Estimated by a model fitted to DFT

Formula  Space group  Case  Functional  Remark  Result
monoclinic HfO2  -  complex of a Ca atom occupying a Hf lattice site and Co in an interstitial position  ML-DFT-HSE06  -  pair binding energy (Ca_Hf^{0} + Co_i^{+2} ⇌ (Ca_Hf-Co_i)^{+2}, > 0 is attractive) 1.1 eV
wurtzite ZnO  P63mc  Cl on O's site next to Sc on Zn's site  ML-estimated DFT-HSE06  -  pair binding energy (Cl_O^{+1} + Sc_Zn^{+1} ⇌ (Cl_O-Sc_Zn)^{+2}, > 0 is attractive) -0.75 eV
beta-Si3N4  P63/m  Sn on Si's site next to interstitial C  ML-DFT-HSE06  shallow levels aren't counted  (+1/+2) level relative to the valence band maximum 1.01 eV
HfZrO4  Pc  W on Hf's site next to a vacancy of Zr, an ordered alloy  ML-predicted DFT-HSE06  shallow levels aren't counted  (+1/+2) level relative to the valence band maximum 0.97 eV
SnO2  P42/mnm  Ge migration by the interstitial mechanism, rutile, charge +2  surrogate DFT-r2SCAN  -  migration barrier 0.97 eV
zinc-blende ZnTe  -  complex of a P atom occupying a Zn lattice site and Cu in an interstitial position  ML-DFT-HSE06  -  pair binding energy (P_Zn^{-1} + Cu_i^{+1} ⇌ (P_Zn-Cu_i)^{0}, > 0 is attractive) 0.91 eV
bcc Nb  Im-3m, cubic  vacancy-assisted diffusion of substitutional Se on Nb sites  ML-estimated DFT-r2SCAN  -  migration barrier 1.12 eV
4H-SiC  P63mc  Ti on Si's site next to interstitial Mn  estimated DFT-HSE06  -  pair binding energy (Ti_Si^{-1} + Mn_i^{0} ⇌ (Ti_Si-Mn_i)^{-1}, > 0 is attractive) 1.16 eV
α-quartz SiO2  -  complex of a S atom occupying an O lattice site and Si on the O site  ML-predicted DFT-HSE06  -  pair binding energy (Fermi energy at mid-gap, > 0 is attractive) 1.07 eV
BN  F-43m, cubic  complex of a Ge atom occupying a B lattice site and Mn in an interstitial position  surrogate DFT-HSE06  -  pair binding energy (Ge_B^{+1} + Mn_i^{+1} ⇌ (Ge_B-Mn_i)^{+2}, > 0 is attractive) -0.48 eV
wurtzite BeO  P63mc  P on Be's site next to interstitial Cu  estimated DFT-HSE06  shallow levels aren't counted  (-4/-2) level's depth below the conduction band minimum 0.53 eV
wurtzite AlN  -  complex of a Be atom occupying an Al lattice site and an I atom occupying a N lattice site  ML-predicted DFT-HSE06  shallow levels aren't counted  (-1/+1) level relative to the valence band maximum 4.95 eV